A fitted model's guesses for real and hypothetical materials (not first-principles results).

ML-DFT (r2SCAN) predicts that Nb$_{3}$Ru$_{7}$O$_{20}$ (space group P2$_{1}$/m, no. 11) has a C33 of 369 GPa.

ML-DFT (r2SCAN) predicts that ScNb2Mn3 (space group P4/mmm) has a C33 of 135 GPa.

ML-DFT (r2SCAN) gives CrAuO$_{2}$ (space group R-3m, no. 166) a C33 of 487 GPa.

ML-DFT (r2SCAN) gives UBi$_{14}$O$_{24}$ (space group I4/m, no. 87) a C33 of 131 GPa.

ML-DFT (r2SCAN) predicts that Ga$_{4}$ZrSc$_{3}$ (space group R-3m, no. 166) has a C33 of 178 GPa.

ML-DFT (r2SCAN) gives Ca$_{4}$AlPd$_{3}$Ba$_{2}$ (space group I4/mmm, no. 139) a C33 of 40 GPa.

ML-DFT (r2SCAN) gives Sn$_{5}$In$_{3}$Cr$_{28}$Ti$_{7}$Ta$_{7}$ (space group Cmmm, no. 65) a C33 of 212 GPa.

ML-DFT (r2SCAN) gives Pd$_{8}$Sn$_{6}$ScCa$_{3}$ (space group P3m1, no. 156) a C33 of 112 GPa.

ML-DFT (r2SCAN) predicts that Ca3Ti2IrRh6O18 (space group P2) has a C33 of 261 GPa.

ML-DFT (r2SCAN) predicts that IrOs$_{3}$Sc$_{2}$ (space group P6$_{3}$/mmc, no. 194) has a C33 of 376 GPa.

ML-DFT (r2SCAN) gives GaZnCa$_{2}$ (space group Amm2, no. 38) a C33 of 57 GPa.

ML-DFT (r2SCAN) gives Pt$_{2}$Mn$_{5}$C$_{3}$ (space group P-1, no. 2) a C33 of 290 GPa.

ML-r2SCAN+rVV10 gives C$_{3}$H$_{10}$CaCl$_{2}$N$_{2}$O$_{4}$ (space group P-1, no. 2) a C33 of 37 GPa.

ML-DFT (r2SCAN) gives Ag$_{2}$Sc$_{2}$AsP (space group P-6m2, no. 187) a C33 of 122 GPa.

ML-r2SCAN+rVV10 predicts that RbInSe6 (space group P-1) has a C33 of 32 GPa.

ML-DFT (r2SCAN) gives ZnRhDy (space group P-62m, no. 189) a C33 of 145 GPa.

ML-r2SCAN+U and PBEsol+U gives Mo$_{2}$Ba$_{5}$O$_{10}$ (space group Cc, no. 9) a C33 of 124 GPa.

ML-DFT (r2SCAN) gives Rh$_{4}$PdIr$_{2}$CaSr (space group Cmc2$_{1}$, no. 36) a C33 of 261 GPa.

ML-DFT (r2SCAN) gives SrAg2Sn4 (space group I4/mmm) a C33 of 82 GPa.

ML-DFT (r2SCAN) predicts that Au2Cu4Ga3Sn (space group P-4m2) has a C33 of 148 GPa.

ML-DFT (r2SCAN) predicts that Pd$_{6}$MoSc (space group Pmm2, no. 25) has a C33 of 293 GPa.

ML-DFT (r2SCAN) gives Ti5C4O2 (space group R-3m) a C33 of 242 GPa.

ML-r2SCAN+rVV10 predicts that C$_{6}$H$_{4}$CdZn$_{4}$S$_{2}$ (space group P2$_{1}$/m, no. 11) has a C33 of 72 GPa.

ML-DFT (r2SCAN) gives NbTi$_{3}$C$_{2}$ (space group R-3m, no. 166) a C33 of 279 GPa.

ML-DFT (r2SCAN) gives AlGa$_{3}$Ag$_{4}$La$_{2}$ (space group P-4m2, no. 115) a C33 of 108 GPa.

ML-DFT (r2SCAN) predicts that CsBrF$_{6}$ (space group Pmm2, no. 25) has a C33 of 22 GPa.

ML-DFT (r2SCAN) gives Al$_{4}$Zr$_{3}$C$_{6}$ (space group R-3m, no. 166) a C33 of 388 GPa.

ML-DFT (r2SCAN) predicts that SrZnAl2S5 (space group I4/mcm) has a C33 of 102 GPa.

ML-DFT (r2SCAN) gives Zr$_{3}$La$_{4}$S$_{12}$ (space group P-1, no. 2) a C33 of 111 GPa.

ML-DFT (r2SCAN) gives Sr$_{6}$As$_{2}$N (space group P2/m, no. 10) a C33 of 52 GPa.

ML-DFT (r2SCAN) predicts that Sc2RhBi (space group P4/mmm) has a C33 of 103 GPa.

ML-r2SCAN+rVV10 gives Al$_{2}$MgSe$_{4}$ (space group I-4, no. 82) a C33 of 57 GPa.